1. Bi(0001)/Ga-terminated Ti$_{2}$GaC(0001): ML-r2SCAN+rVV10 (remark: this method failed a lab check) reversible work per unit area to separate the interface into two free surfaces 0.80 J m⁻²
2. Tl(0001)/layered boron nitride-structured BN(0001): ML-r2SCAN+rVV10 (remark: this method failed a lab check) reversible work per unit area to separate the interface into two free surfaces 0.34 J m⁻²
3. Ir(001)/Ca-terminated CaTiO$_{3}$(010): ML-r2SCAN+rVV10 (remark: this method failed a lab check) reversible work per unit area to separate the interface into two free surfaces 1.40 J m⁻²
4. Sb(0001)/Bi$_{2}$O$_{3}$($\bar{1}$01): ML-r2SCAN+rVV10 (remark: this method failed a lab check) reversible work per unit area to separate the interface into two free surfaces 0.29 J m⁻²
5. Ba(110)/Li$_{2}$SiO$_{3}$(100): ML-r2SCAN+rVV10 (remark: this method failed a lab check) reversible work per unit area to separate the interface into two free surfaces 0.44 J m⁻²
6. Ni(001) on LaGaO3(100) (orthorhombic perovskite structure): ML-r2SCAN+rVV10 (remark: this method failed a lab check) reversible work per unit area to separate the interface into two free surfaces 1.87 J m⁻²
7. Ti(0001)/C49-structured TiSi$_{2}$(010): ML-r2SCAN+rVV10 (remark: this method failed a lab check) reversible work per unit area to separate the interface into two free surfaces 4.35 J m⁻²
8. La(111)/SrMoO$_{4}$(112): ML-r2SCAN+rVV10 (remark: this method failed a lab check) reversible work per unit area to separate the interface into two free surfaces 1.67 J m⁻²
9. TiN(001)/Sc-terminated ScB$_{2}$(0001): ML-r2SCAN+rVV10 (remark: this method failed a lab check) reversible work per unit area to separate the interface into two free surfaces 2.27 J m⁻²
10. Sr(111)/MgF$_{2}$(100): ML-r2SCAN+rVV10 (remark: this method failed a lab check) reversible work per unit area to separate the interface into two free surfaces 0.52 J m⁻²
11. Tl(0001)/TiC(110): ML-r2SCAN+rVV10 (remark: this method failed a lab check) reversible work per unit area to separate the interface into two free surfaces 1.89 J m⁻²
12. Ba(110) on LaScO3(100) (orthorhombic perovskite structure): ML-r2SCAN+rVV10 (remark: this method failed a lab check) reversible work per unit area to separate the interface into two free surfaces 0.93 J m⁻²
13. Nb(110)/B-terminated HfB$_{2}$(0001): ML-r2SCAN+rVV10 (remark: this method failed a lab check) reversible work per unit area to separate the interface into two free surfaces 6.45 J m⁻²
14. W(110)/TeO$_{2}$(101): ML-r2SCAN+rVV10 (remark: this method failed a lab check) reversible work per unit area to separate the interface into two free surfaces 2.99 J m⁻²
15. Tl(0001)/Sc-terminated ScB$_{2}$(11$\bar{2}$1): ML-r2SCAN+rVV10 (remark: this method failed a lab check) reversible work per unit area to separate the interface into two free surfaces 1.34 J m⁻²
16. Ba(110)/AlPO$_{4}$(10$\bar{1}$2): ML-r2SCAN+rVV10 (remark: this method failed a lab check) reversible work per unit area to separate the interface into two free surfaces 1.20 J m⁻²
17. K(110)/PdCoO$_{2}$(01$\bar{1}$2): ML-r2SCAN+rVV10 (remark: this method failed a lab check) reversible work per unit area to separate the interface into two free surfaces 1.48 J m⁻²
18. CuAu(101) on IrO2(101) (rutile structure): ML-r2SCAN+rVV10 (remark: this method failed a lab check) reversible work per unit area to separate the interface into two free surfaces 1.87 J m⁻²
19. Pt$_{3}$Sn(111)/KMgF$_{3}$(110): ML-r2SCAN+rVV10 (remark: this method failed a lab check) reversible work per unit area to separate the interface into two free surfaces 0.51 J m⁻²
20. Pt3Sn(111) on Si-ended Mo3Si(110) (A15 structure): ML-r2SCAN+rVV10 (remark: this method failed a lab check) reversible work per unit area to separate the interface into two free surfaces 3.40 J m⁻²
21. Os(0001) on ThO2(111) (fluorite structure): ML-r2SCAN+rVV10 (remark: this method failed a lab check) reversible work per unit area to separate the interface into two free surfaces 1.35 J m⁻²
22. CuPd(110)/BaO(001): ML-r2SCAN+rVV10 (remark: this method failed a lab check) reversible work per unit area to separate the interface into two free surfaces 1.08 J m⁻²
23. AgMg(110)/TaN-terminated ε-TaN-structured TaN(11$\bar{2}$1): ML-r2SCAN+rVV10 (remark: this method failed a lab check) reversible work per unit area to separate the interface into two free surfaces 2.03 J m⁻²
24. Al(111)/YSi(010): ML-r2SCAN+rVV10 (remark: this method failed a lab check) reversible work per unit area to separate the interface into two free surfaces 1.81 J m⁻²
25. Al$_{3}$Sc(111)/Mg-terminated KMgF$_{3}$(001): ML-r2SCAN+rVV10 (remark: this method failed a lab check) reversible work per unit area to separate the interface into two free surfaces 0.50 J m⁻²
26. Ga(010)/Mo$_{2}$C(101): ML-r2SCAN+rVV10 (remark: this method failed a lab check) reversible work per unit area to separate the interface into two free surfaces 2.98 J m⁻²
27. Zn(0001) on LiF(001) (rock salt structure): ML-r2SCAN+rVV10 (remark: this method failed a lab check) reversible work per unit area to separate the interface into two free surfaces 0.28 J m⁻²
28. Zn(0001)/Ta-terminated Ta$_{2}$B(001): ML-r2SCAN+rVV10 (remark: this method failed a lab check) reversible work per unit area to separate the interface into two free surfaces 3.36 J m⁻²
29. In(101)/ZnTiO$_{3}$(0001): ML-r2SCAN+rVV10 (remark: this method failed a lab check) reversible work per unit area to separate the interface into two free surfaces 0.82 J m⁻²
30. Sb(0001) on V-ended SrVO3(001) (cubic perovskite structure): ML-r2SCAN+rVV10 (remark: this method failed a lab check) reversible work per unit area to separate the interface into two free surfaces 0.54 J m⁻²
31. Rh(111)/La-terminated La$_{2}$SiO$_{5}$(010): ML-r2SCAN+rVV10 (remark: this method failed a lab check) reversible work per unit area to separate the interface into two free surfaces 1.17 J m⁻²
32. Co(0001)/Ga-terminated Ti$_{2}$GaC(0001): ML-r2SCAN+rVV10 (remark: this method failed a lab check) reversible work per unit area to separate the interface into two free surfaces 3.69 J m⁻²